Estimates for ideal, clean interfaces

crystal	theory	remark	work of separation [J/m²]
interface between Au(001) and RhSi(001)	ML-estimated r2SCAN+rVV10	this method has passed no lab check, and failed one on pairs that react	2.39
Ni₃B(001) deposited on Rh(111)	ML-estimated r2SCAN+rVV10	-	5.12
PdSi(011) deposited on Gd₂BiO₂(101)	ML-estimated r2SCAN+rVV10	-	1.59
RbHoSe₂(0001) deposited on Na₂Se(111)	ML-estimated r2SCAN+rVV10	-	0.5
F-43m GaAs(111)B on Cmce KO(111)	ML-estimated r2SCAN+rVV10	-	0.87
ThIr₅(101̄0) deposited on Bi₂Se₃(0001)	ML-estimated r2SCAN+rVV10	this method failed a lab check: work of separation	1.98
MnSb(101̄0) deposited on Ag(110)	ML-estimated r2SCAN+rVV10	-	1.65
Ce(111) on Pt-ended PtCoO2(0001) (delafossite structure)	ML-estimated r2SCAN+rVV10	this method has passed no lab check, and failed one on pairs that react	5.64
Hf₃Si₂(100) deposited on HfMo₂(110)	ML-estimated r2SCAN+rVV10	-	4.16
TiSi₂(010) [Cmcm] deposited on In₂Ge₂O₇(010)	ML-estimated r2SCAN+rVV10	this method failed a lab check: work of separation	2.51
P6/mmm ScB2(0001) on P42/mnm MoO2(100)	ML-estimated r2SCAN+rVV10	-	4.13
Mo₃Ge(111) deposited on CaF₂(111)	ML-estimated r2SCAN+rVV10	this method failed a lab check: work of separation	1.38
YMg(110) deposited on Mo₂N(001)	ML-estimated r2SCAN+rVV10	-	3.03
Hf₅Si₃(0001) deposited on WC(101̄0)	ML-estimated r2SCAN+rVV10	-	3.84
Ti(101̄1) deposited on Zr(0001)	ML-estimated r2SCAN+rVV10	-	3.88
Ag(110) deposited on ThCl₄(001)	ML-estimated r2SCAN+rVV10	this method failed a lab check: work of separation	0.47